Output of a DFT surrogate for possibly hypothetical materials (not first-principles results).

When monoclinic Sr2Sc7InSe14 (No. 7) is calculated with ML-r2SCAN+rVV10, the mean electron effective mass is 1.03 electron masses. We ran ML-r2SCAN+rVV10 on Nb(110) on ζ-Fe2N-type W2C(111) (remark: this method failed a lab check) and found that its work of separation is 4.40 J/m². When amorphous Ti0.68Bi0.26Nb0.06O1.9 is calculated with ML-DFT (r2SCAN) (remark: a learned potential made the glass), the static dielectric constant is 32.2. When Fm-3m Pt(110) on P4/nmm Ba2OTe(001), fit 2 is calculated with ML-r2SCAN+rVV10 with HSE06 band edges (remark: this method failed a lab check), the electron barrier is 0.66 eV. We ran ML-DFT (r2SCAN) on amorphous B18Co73Hf9 (remark: a learned potential made the glass) and found that its density is 9.49 g/cm³. We ran ML-DFT (r2SCAN) on a NiPb gate electrode on a-Al2O3 (remark: a learned potential made the glass) and found that its unrelaxed work of separation is 0.19 J/m². When a vacancy on the N sublattice in tetragonal MgLa2SiN4 (No. 121) is calculated with ML-hybrid DFT (HSE06) (remark: further charges may be stable), the transition level above valence band (+1/0) is 2.41 eV. When GdSi2 on AlGaN2(0001) is calculated with ML-DFT (r2SCAN), the interface energy is 0.49 J/m². We ran ML-DFT (r2SCAN) on the (310) tetragonal MnCoAl surface (No. 136) and found that its work function is 4.32 eV. When amorphous Te0.7Si0.3O2 is calculated with ML-r2SCAN+rVV10 (remark: a learned potential made the glass), the formation energy is -1.62 eV/atom. When amorphous La0.5Zn0.38Ta0.12O1.43 is calculated with ML-DFT (r2SCAN) (remark: a learned potential made the glass), the static dielectric constant is 22.0. When the NiSi2(111)/ZnSnF6(01-12) interface is calculated with ML-r2SCAN+rVV10 with HSE06 band edges (remark: this method failed a lab check), the electron barrier is 0.41 eV. We ran ML-r2SCAN+rVV10 with HSE06 band edges on 4H SiC(11-20) on I4/mmm Ca4As2O(001) and found that its valence offset (film less substrate) is -0.65 eV. When the (120) tetragonal Ga5AsSb4 surface (No. 82) is calculated with ML-r2SCAN+rVV10, the ionization potential is 4.73 eV. When cubic Cu3Bi2S2 (No. 199) is calculated with ML-r2SCAN+rVV10, the formation energy is -0.15 eV per atom. When monoclinic K3LaCe2S6 (No. 12) is calculated with ML-r2SCAN+rVV10, the mean electron effective mass is 3.4 electron masses.